Machine-learning estimates, not calculations

| Crystal | Functional | Remark | Work per unit area to separate the interface into two free surfaces [J m⁻²] |
|---|---|---|---|
| Yb(111) on a Ge4As2Te7(0001) substrate | surrogate r²SCAN+rVV10 | this method failed a lab check: work of separation | 1.42 |
| ScGe(111) on a HfS2(0001) substrate | surrogate r²SCAN+rVV10 | this method failed a lab check: work of separation | 0.63 |